Estimates, from a fitted model

Columns: ML-estimated high-frequency dielectric constant; ML-estimated bulk modulus [GPa]; ML-estimated volume per atom [Å³ per atom]
Mg<sub>5</sub>(Bi<sub>7</sub>O<sub>13</sub>)<sub>2</sub> = 5.3 67 15.2
Cm Mg7VO12 = 3.3 130 10.4
SeF6 = 1.9 6.9 14.8
TlFe(MoO<sub>4</sub>)<sub>2</sub> = 4.3 40 16.5
Ba<sub>2</sub>LaPO<sub>6</sub> = 3.6 110 15.5
BaYb<sub>2</sub>O<sub>4</sub> = 3.9 120 15.0
In<sub>2</sub>NiS<sub>3</sub>O = 6.7 55 19.0
CoCl = 4.5 30 18.7
Cu<sub>4</sub>CoGe<sub>2</sub>S<sub>7</sub> = 9 77 18.4
NaCaGe2F11 = 1.9 31 13.6
KInS<sub>2</sub>O<sub>6</sub> = 2.8 27 15.3
As2NiS4 = 8 29 20
Ge<sub>2</sub>La<sub>2</sub>O<sub>4</sub>Se = 7.0 71 18.0
SrBe<sub>2</sub>Sb<sub>2</sub> = 10 54 23
Ge<sub>2</sub>Pt<sub>3</sub>S<sub>7</sub> = 9 40 20
P2<sub>1</sub>/c SrCr<sub>0.9</sub>Ga<sub>0.1</sub>F<sub>5</sub> = 2.2 58 13.6
cesium trifluorozincate = 2.2 43 17.1
Pb<sub>1.83</sub>Mg<sub>0.16</sub>Nb<sub>1.84</sub>O<sub>6.39</sub> = 5.7 90 14.0
SrI<sub>3</sub> = 4.2 17 43
NdCd<sub>2</sub>I<sub>7</sub> = 4.8 17 39
Ca3HfO5 = 3.6 120 13.5
AsOsTe = 17 140 19.6
Ag<sub>4</sub>Au<sub>6</sub>Te<sub>5</sub> = 17 58 23
Mn<sub>2</sub>PbSe<sub>4</sub> = 11 38 24
LaSrAsO = 7.2 65 24
Si<sub>0.9</sub>Sn<sub>2.1</sub>Bi<sub>4</sub>O<sub>12</sub> = 4.7 80 14.5
P2<sub>1</sub>/m ErHS<sub>2</sub> = 5.4 52 18.8
SrO<sub>0.98</sub>S<sub>0.02</sub> = 3.5 90 17.2
Ba0.63Eu0.37Cd2As2 = 14 49 26